Predictions of a model fitted to DFT (not first-principles results):

With ML-r2SCAN, we obtain for MgBe2P2 (P-4m2) (temperature: 300) an isotopically pure average lattice thermal conductivity at room temperature (r2SCAN, BTE) of 10.7 W m⁻¹ K⁻¹.
Calculations on BaSnTeO6 (P-4b2) (at 300 K) with ML-r2SCAN yield a lattice thermal conductivity κ_pure of isotopically pure material of 5.9 W m⁻¹ K⁻¹.